| Formula | Symmetry | Method | Predicted lowest direct bandgap [eV] |
|---|---|---|---|
| BaTi7Si6GeO26 | P-1 | ML-DFT-HSE06 | 2.28 |
| orthorhombic Mg2CoZn2S5 | Imm2, no. 44 | ML-r²SCAN+rVV10 | 1.78 |